Properties predicted by machine learning:

Crystal & Space group & System & Theory & Formation enthalpy [eV] \\
\hline
Hf4SnSi & P4/mcc & neutral vacant Sn site, Sn-rich & ML-r2SCAN & 3.08 \\